Estimated by a model fitted to DFT

## PdAs2(110)/Ba2Nb5O9(001)
ML-predicted r2SCAN+rVV10 results
ideal work of separation (W_sep): 1.16 J m⁻²

## P63/mmc Zn(0001) on P6/mmm ZrB2(10-11)
ML-predicted r2SCAN+rVV10 results
ideal work of separation (W_sep): 2.22 J m⁻²

## I4mm Pb2ZrTiO6(110) [perovskite (100)] on P-43m Cu3NbSe4(100)
ML-predicted r2SCAN+rVV10 results
ideal work of separation (W_sep): 0.94 J m⁻²

## Zr5Al3C(0001)/Mg(0001)
ML-predicted r2SCAN+rVV10 results
ideal work of separation (W_sep): 2.21 J m⁻²

## Y3Ge5(001)/NiMnSb(100)
ML-predicted r2SCAN+rVV10 results
ideal work of separation (W_sep): 2.99 J m⁻²

## CaAg(010)/TbAs(100)
ML-predicted r2SCAN+rVV10 results
ideal work of separation (W_sep): 1.29 J m⁻²

## Ibam Ba2ZnSb2(011) on R3m MoS2(0001)
ML-predicted r2SCAN+rVV10 results
ideal work of separation (W_sep): 0.36 J m⁻²

## HfS3(001)/SnNb2O6(100)
ML-predicted r2SCAN+rVV10 results
ideal work of separation (W_sep): 0.2 J m⁻²

## ZnGeP2(110)/rhombohedral Ga2O3(01-12)
ML-predicted r2SCAN+rVV10 results
ideal work of separation (W_sep): 0.94 J m⁻²

## KZnF3(110)/CuGaSe2(110)
ML-predicted r2SCAN+rVV10 results
ideal work of separation (W_sep): 0.65 J m⁻²

## YPt3(110)/CsPbCl3(100)
ML-predicted r2SCAN+rVV10 results
remark: this method failed a lab check: work of separation
ideal work of separation (W_sep): 1.35 J m⁻²

## Pb(001) on a tungsten carbide-structured MoC(10−10) substrate
ML-predicted r2SCAN+rVV10 results
remark: this method has passed no lab check, and failed one on pairs that react
separation work: 1.47 J m⁻²

## P-4m2 InGaAs2(100) [zincblende (110)] on I-42d CuGaSe2(101)
ML-predicted r2SCAN+rVV10 results
ideal work of separation (W_sep): 0.75 J m⁻²

## Pb(001) on a rutile-structured SnO2(100) substrate
ML-predicted r2SCAN+rVV10 results
remark: this method failed a lab check: a work of adhesion's change between two substrates
separation work: 0.69 J m⁻²

## RhSi(110)/Rb2PtS2(001)
ML-predicted r2SCAN+rVV10 results
remark: this method failed a lab check: work of separation
ideal work of separation (W_sep): 0.52 J m⁻²

## Mo2N(001)/Cu2CdSiTe4(001)
ML-predicted r2SCAN+rVV10 results
remark: this method failed a lab check: work of separation
ideal work of separation (W_sep): 1.75 J m⁻²